A fitted model's guesses for possibly hypothetical materials (not calculations).

Task: estimate the ML-r2SCAN+rVV10 with HSE06 band edges result for hexagonal C(0001) on hexagonal CdSe(0001)A (remark: this method failed a lab check).
Answer: Schottky barrier height for electrons 0.25 eV

Task: estimate the ML-r2SCAN+rVV10 with HSE06 band edges result for Fddd TiSi2(111) on P21/m TiS3(001) (remark: this method failed a lab check).
Answer: Schottky barrier height for electrons 0.24 eV

Q: What does ML-r2SCAN+rVV10 with HSE06 band edges give for TmIn3(100) on SrCuAs(0001) (remark: this method failed a lab check; 4f levels left out)?
A: The Schottky barrier height for electrons is 0.70 eV.

Task: estimate the ML-r2SCAN+rVV10 with HSE06 band edges result for P63/mmc Mg(0001) on F-43m InAs(110) (remark: this method failed a lab check).
Answer: Schottky barrier height for electrons -0.46 eV

Task: estimate the ML-r2SCAN+rVV10 with HSE06 band edges result for Pd(100) on CuBS2(110) (remark: this method failed a lab check).
Answer: Schottky barrier height for electrons 1.50 eV

Task: estimate the ML-r2SCAN+rVV10 with HSE06 band edges result for TmAu(110) on Ba2In2O5(100) (remark: this method failed a lab check; 4f levels left out).
Answer: Schottky barrier height for electrons 0.09 eV

Task: estimate the ML-r2SCAN+rVV10 with HSE06 band edges result for P-3m1 Ta2C(0001) on C2/m As2Te3(001) (remark: this method failed a lab check).
Answer: Schottky barrier height for electrons 0.07 eV

Q: What does ML-r2SCAN+rVV10 with HSE06 band edges give for Ir(111) on Cu2ZnGeS4(110) (remark: this method failed a lab check)?
A: The Schottky barrier height for electrons is 0.70 eV.

Q: What does ML-r2SCAN+rVV10 with HSE06 band edges give for Mo2C(010) on Li2S(110) (remark: this method failed a lab check)?
A: The Schottky barrier height for electrons is 1.37 eV.

Task: estimate the ML-r2SCAN+rVV10 with HSE06 band edges result for Pm-3m ScAl3(100) on P-62m SrAs(10-10) (remark: this method failed a lab check).
Answer: Schottky barrier height for electrons -0.12 eV

Q: What does ML-r2SCAN+rVV10 with HSE06 band edges give for Ti(10-11) on CeO2(111) (remark: this method failed a lab check)?
A: The Schottky barrier height for electrons is 0.71 eV.

Q: What does ML-r2SCAN+rVV10 with HSE06 band edges give for WN(0001) on RuGa2(010) (remark: this method failed a lab check)?
A: The Schottky barrier height for electrons is 0.69 eV.